These calculated values have been blurred a little, so none is exact

With approximate HSE06, we obtain for the As interstitial in the +5 charge state in tetragonal SrTiO3 a migration barrier (in all three dimensions) of 1.86 eV.
With approximate HSE06, we obtain for C_i carrying total charge -2 in hexagonal La2O3 a long-range migration barrier (within the (0 0 1) plane) of 2.36 eV.
Calculations on Zn_int carrying total charge +2 in θ-Al2O3 with approximate r2SCAN yield a migration barrier (along [0 1 0]) of 0.76 eV.